Machine-learning estimates, not calculations

Q: What does ML-predicted r2SCAN+rVV10 give for tetragonal Ti<sub>4</sub>O<sub>5</sub>(001) on top of cubic TiN(100)?
A: The work of separation is 3.3 J/m².

Task: estimate the ML-predicted r2SCAN+rVV10 result for I4/mmm ZrAl3(001) on Pm-3m CuAu3(100).
Answer: work of separation 3.8 J/m²